These calculated values have been blurred a little, so none is exact

Task: estimate the approximate HSE result for a complex of a Li interstitial defect and C on the O site in monoclinic HfO2 (P21/c, monoclinic) (remark: C_O–Li_i(+5) may not be converged).
Answer: E(5+/+) - E_VBM 2.59 eV

Q: What does approximate HSE give for a complex of a native O interstitial and Ge on the Al site in sapphire (Al2O3)?
A: The association energy (energy released on pairing) for Ge_Al^+ + O_i^2- → (Ge_Al-O_i)^- is 0.78 eV.